Rough figures, taken from calculations and perturbed at random.

The highest saddle-point energy for solute jumps for Va_Ti-mediated Cu_Ti diffusion in hexagonal Ti (P6_3/mmc, no. 194, hcp), according to approximate DFT (r2SCAN), is about 0.4 eV.
Turning to Se migration by the vacancy mechanism in SiC (F-43m, 3C, on Si's site, paired with a vacancy of Si, charge 0, unpaired electrons: 2) (remark: In r2SCAN the search met a form with two or more host atoms on other elements' sites, 1.6 eV under the path's top), the approximate hybrid DFT (HSE06) highest saddle-point energy for solute jumps amounts to about 0.65 eV.
The entry for Ti migration by the vacancy mechanism in NiSi (Pnma, orthorhombic, on Ni's site, paired with a vacancy of Ni) (remark: The lowest form has the vacancy as far from the guest as the definition allows, so they may repel, and be kept together only by the definition) records the approximate DFT (r2SCAN) highest saddle-point energy for solute jumps as 1.2 eV.
In the approximate hybrid DFT (HSE06) description of F migration by the vacancy mechanism in MgO (Fm-3m, rock-salt, on O's site, paired with a vacancy of O, charge +1) (remark: At the highest saddle the closed shell isn't the lowest electronic state), the highest saddle-point energy for solute jumps is about 4.09 eV.
The approximate DFT (r2SCAN) prediction for the highest saddle-point energy for solute jumps of As migration by the vacancy mechanism in CdTe (F-43m, zinc-blende, on Te's site, paired with a vacancy of Te, charge +1) is 1.6 eV.
Approximate DFT (r2SCAN) highest saddle-point energy for solute jumps for Va_As-mediated N_As diffusion in cubic GaAs (F-43m, no. 216, zinc-blende, singly negative) (remark: The lowest form's or the saddle's largest moves, in the smaller cell and then in HSE06, add up to over 0.8 Å, so HSE06's value is less sure): about 1.80 eV.
Question: For Va_N-mediated As_N diffusion in hexagonal Si3N4 (P6_3/m, no. 176, β-phase, singly positive), what is the highest saddle-point energy for solute jumps in approximate DFT (r2SCAN)? Answer: 4.22 eV.
In this work, the highest saddle-point energy for solute jumps for Va_S-mediated Cl_S diffusion in hexagonal MoS2 (P6_3/mmc, no. 194, bulk 2H, singly positive) (remark: In r2SCAN, at the highest saddle, a mostly empty level lies below the host's valence edge, so the defect may not quite hold this charge there) at the approximate DFT (r2SCAN) level is about 2.4 eV.
The approximate hybrid DFT (HSE06) prediction for the highest saddle-point energy for solute jumps of Va_N-mediated F_N diffusion in cubic BN (F-43m, no. 216, zinc-blende, triply positive) (remark: The guest and the vacancy have formal charges of one sign, so they may repel, and be kept together only by the definition) is about 4.58 eV.
For Va_Si-mediated S_Si diffusion in cubic SiC (F-43m, no. 216, 3C, singly positive, unpaired electrons: 1), the approximate hybrid DFT (HSE06) highest saddle-point energy for solute jumps is about 1.81 eV.
Turning to Ti migration by the vacancy mechanism in In2O3 (Ia-3, bixbyite, on In's site, paired with a vacancy of In, charge -2) (remark: The lowest form's or the saddle's largest moves, in the smaller cell and then in HSE06, add up to over 0.8 Å, so HSE06's value is less sure), the approximate hybrid DFT (HSE06) highest saddle-point energy for solute jumps amounts to 2.5 eV.
According to approximate DFT (r2SCAN), the highest saddle-point energy for solute jumps for Va_Hf-mediated Si_Hf diffusion in orthorhombic HfO2 (Pca2_1, no. 29, polar orthorhombic, net charge -4) equals about 2.6 eV.
Going by approximate hybrid DFT (HSE06), the highest saddle-point energy for solute jumps for Va_Mg-mediated Na_Mg diffusion in cubic MgO (Fm-3m, no. 225, rock-salt, triply negative) (remark: The guest and the vacancy have formal charges of one sign, so they may repel, and be kept together only by the definition) should be 1.02 eV.
For the highest saddle-point energy for solute jumps of Va_Y-mediated Si_Y diffusion in cubic Y2O3 (Ia-3, no. 206, bixbyite, doubly negative), approximate DFT (r2SCAN) yields about 2.3 eV.
The value we adopt for the approximate DFT (r2SCAN) highest saddle-point energy for solute jumps of Va_C-mediated B_C diffusion in cubic SiC (F-43m, no. 216, 3C, singly positive) is about 3.4 eV.
This section concerns Va_W-mediated Si_W diffusion in cubic W (Im-3m, no. 229, bcc), whose highest saddle-point energy for solute jumps in approximate DFT (r2SCAN) is 0.17 eV.
For reference, the approximate DFT (r2SCAN) highest saddle-point energy for solute jumps for Va_Ti-mediated Ge_Ti diffusion in tetragonal TiO2 (P4_2/mnm, no. 136, rutile, net charge -4) is 1.4 eV.
